formula; functional; remark; dens. [g/cm3]
amorphous Sn51Zn28In21 oxide; ML-r²SCAN+rVV10; a learned potential made the glass; 6.5
amorphous Si35Zn28Ni19Al18 oxide; ML-r²SCAN+rVV10; a learned potential made the glass; 3.6
As33Sb25Se42 glass; ML-r²SCAN+rVV10; a learned potential made the glass; 5.0
amorphous Ga49Sb14As37; ML-r²SCAN+rVV10; a learned potential made the glass; 5.4